# Surrogate-model predictions for possibly hypothetical materials

[ML-DFT-HSE06] SbScSe3 [Pmc21], Se vacancy (remark: further charges may be stable): (0/+1) charge transition level above the VBM = 0.73 eV
[ML-DFT-r2SCAN] zinc ultraphosphate [P2_1/c, monoclinic]: formation energy = -2.19 eV atom⁻¹